# Machine-learning estimates (not calculations)

When amorphous Si69Sr31 oxynitride with 68% N is calculated with ML-r2SCAN+rVV10 (remark: a learned potential made the glass), the volumetric mass density is 3.49 g cm⁻³. We ran ML-r2SCAN+rVV10 on KAlH4V4O14 in P-1, No. 2 (remark: without LO-TO splitting) and found that its top zone-centre optical mode is 3500 cm⁻¹. We ran ML-r2SCAN+rVV10 on Ca2GeSe4 in Pnma, No. 62 and found that its estimated energy gap is 2.19 eV. When a-Al2O3 with a trinickel aluminide metal gate is calculated with ML-r2SCAN (remark: a learned potential made the glass), the unrelaxed work of separation is 1.56 J/m². We ran ML-r2SCAN+rVV10 on ZrMoF8 in P21, No. 4 and found that its modulus of rigidity is 29.1 GPa. When Cu5LiAs2SeS7 in Pm, No. 6 is calculated with ML-r2SCAN and r2SCAN+rVV10, the high-frequency relative permittivity is 10.9. We ran ML-r2SCAN+rVV10 on PuLiCs2I6 in C2/m, No. 12 and found that its hole effective mass is 8.5 mₑ. We ran ML-r2SCAN on a-Hf–W–O (15.9 at.% Hf, 13 at.% W and 71 at.% O) (remark: a learned potential made the glass) and found that its DC dielectric constant is 13.2. We ran ML-r2SCAN+rVV10 with HSE06 band edges on P4/nmm NdOCl(001) on P4/nmm LaOF(001) (remark: 4f levels left out) and found that its valence band offset (NdOCl relative to LaOF) is -0.23 eV. When a-HfO2 with a crystalline W3MoN4 metal gate is calculated with ML-r2SCAN (remark: a learned potential made the glass; this method failed a lab check), the WF_eff is 4.78 eV. We ran ML-RPBE on the (001) surface of ZnNi3La4 in Pmm2, No. 25 and found that its E_ad of H using RPBE is -0.54 eV. When La on Hg's site in Mg2HgSe3 in Cc is calculated with ML-HSE06 (remark: further charges may be stable), the (+/0) donor level above the valence band is 2.20 eV. When P63/mmc Dy(0001) on Fdd2 Ba3P4(100) is calculated with ML-r2SCAN+rVV10 (remark: this method failed a lab check), the work per unit area to separate the interface into two free surfaces is 2.02 J/m². We ran ML-r2SCAN+U on WLa2O6 in I41/acd, No. 142 and found that its ε_s is 16.1. We ran ML-HSE06 + spin-orbit coupling on the Al0.5625Ga0.4375As0.6875P0.3125/zinc selenide heterojunction, coherently strained to (110)-oriented Zn0.6875Cd0.3125S (remark: this method failed a lab check) and found that its valence band offset (Al0.5625Ga0.4375As0.6875P0.3125 relative to ZnSe) is 0.56 eV. When cubic calcium stannate (100) covered by tetragonal TaMoN(001), coincidence cell 2 is calculated with ML-r2SCAN+rVV10 (remark: this method failed a lab check), the work per unit area to separate the interface into two free surfaces is 2.19 J/m².